Properties predicted by machine learning for possibly hypothetical materials (not simulated directly):

Ti2AuGa3 (Imm2, no. 44)
functional: ML-r2SCAN
reflectance dip wavelength: 475 nm

Ni3Mg (I4/mmm, no. 139)
functional: ML-r2SCAN
reflectance dip wavelength: 492 nm

Cu11O12 (P2/m, no. 10)
functional: ML-r²SCAN+U
reflectance dip wavelength: 549 nm

W3RuPd2 (P4/mmm, no. 123)
functional: ML-r2SCAN
reflectance dip wavelength: 443 nm

La6CoIn2C (R-3)
functional: ML-r2SCAN
reflectance dip wavelength: 518 nm

Y4ZrRh6Ge6 (Im-3m, no. 229)
functional: ML-r2SCAN
reflectance dip wavelength: 499 nm

Ca4VGe3 (Pmm2)
functional: ML-r2SCAN
reflectance dip wavelength: 508 nm

LaY3In2Si6Pd20 (Immm, no. 71)
functional: ML-r2SCAN
reflectance dip wavelength: 527 nm

Sc4Rh2PtAg (R-3m, no. 166)
functional: ML-r2SCAN
reflectance dip wavelength: 439 nm

Ca2SnAs (Cmcm, no. 63)
functional: ML-r2SCAN
reflectance dip wavelength: 482 nm

Sr6Y4Al15Pt3 (P-6m2, no. 187)
functional: ML-r2SCAN
reflectance dip wavelength: 479 nm

Ca4RuTe2 (I4/mmm)
functional: ML-r²SCAN+rVV10
reflectance dip wavelength: 511 nm

Ca3MgNbPt (P6/mmm, no. 191)
functional: ML-r2SCAN
reflectance dip wavelength: 500 nm

Ni2Ga2Te (R-3m, no. 166)
functional: ML-r2SCAN
reflectance dip wavelength: 469 nm

Ge4AuGa5 (P4/mmm, no. 123)
functional: ML-r2SCAN
reflectance dip wavelength: 537 nm

SrCaGaSi (Amm2)
functional: ML-r2SCAN
reflectance dip wavelength: 505 nm

Zr3Ru (Cmmm)
functional: ML-r²SCAN+rVV10
reflectance dip wavelength: 457 nm

SrFeInSi2 (I-4m2)
functional: ML-r2SCAN
reflectance dip wavelength: 580 nm

Y8GaSe3S4 (Cmm2, no. 35)
functional: ML-r2SCAN
reflectance dip wavelength: 424 nm

Zr2BC2 (I4/mmm, no. 139)
functional: ML-r2SCAN
reflectance dip wavelength: 514 nm

ZrGeSi (Fdd2, no. 43)
functional: ML-r2SCAN
reflectance dip wavelength: 544 nm

ZrCu9In2 (P4/mmm, no. 123)
functional: ML-r2SCAN
reflectance dip wavelength: 492 nm

NiRhGa (I4mm, no. 107)
functional: ML-r2SCAN
reflectance dip wavelength: 479 nm

Ag2InZn3 (P-4m2, no. 115)
functional: ML-r2SCAN
reflectance dip wavelength: 580 nm